Machine-learning estimates for real and hypothetical materials:

1. RbBiS2 [Pm]: ML-r2SCAN+rVV10 density of states effective mass for electrons 0.6 mₑ
2. ScZnN3 [Cmcm]: ML-DFT-r2SCAN ε_2 at 633 nm 8
3. hexagonal Th₇Ni₃ [P6₃mc]: ML-DFT-r2SCAN density 12 g/cm^3
4. rhombohedral AgSn₂AsP₂O₁₂ [R3̄c]: ML-r2SCAN shifted to the HSE06 gap optical absorption edge at 1 μm⁻¹ (direct transitions only) 4.6 eV
5. Co2NiSe4 [Fd-3m]: ML-DFT-r2SCAN density of states at the Fermi level 0.38 per eV per atom
6. tetragonal CuSiSnPtS₄ [I4̄2m]: ML-DFT-r2SCAN vibrational Helmholtz free energy at 298 K -9 meV/atom
7. tetragonal Y₅LiS₈ [I4̄]: ML-DFT-r2SCAN electron effective mass along c 0.9 mₑ
8. SrCuAlSe3 [P21/m]: ML-DFT-r2SCAN valence band DOS mass 2.2 mₑ